Machine-learning estimates, not calculations

silicon, phosphorus–magnesium complex (P_Si–Mg_Si); surrogate HSE06; pair binding energy (Mg_Si[2-] + P_Si[+] → (Mg_Si-P_Si)[-], energy cost of separating the pair): 1.49 eV
AlN in P63mc, Hf migration by the interstitial mechanism, wurtzite, charge +4; ML-predicted r2SCAN; migration barrier: 1.9 eV
CuAu-type In0.5Ga0.5As, tellurium–germanium complex (Te_As–Ge_In), alloy with ordered site occupancy; ML-HSE06; pair binding energy (EF at the CBM, energy cost of separating the pair): -0.44 eV
Ge in Fd-3m, Ni migration by the interstitial mechanism, diamond-cubic, charge +1; estimated HSE06; migration barrier: 0.13 eV
alpha-alumina, sodium–silicon complex (Na_i–Si_O); ML-estimated HSE06; pair binding energy (Si_O[0] + Na_i[+] → (Si_O-Na_i)[+], energy cost of separating the pair): 0.5 eV
monoclinic hafnium oxide in P21/c, #14, diffusion of interstitial boron, q=-1; ML-predicted r2SCAN; migration barrier: 1.73 eV
wurtzite GaN in P63mc, As on N's site next to Ti on Ga's site; ML-estimated HSE06; pair binding energy (As_N[0] + Ti_Ga[+] → (As_N-Ti_Ga)[+], energy cost of separating the pair): 0.18 eV
cubic yttrium oxide in Ia-3, #206, carbon–barium complex (C_O–Ba_Y); ML-HSE06; pair binding energy (neutral defects, energy cost of separating the pair): 3.25 eV